Approximate values from a learned model for real and hypothetical materials (not first-principles results)

When Ba1 K1 La2 Na3 O9 Tc1 [I-4m2] is calculated with ML-DFT-r2SCAN, the G-modulus is 42 GPa.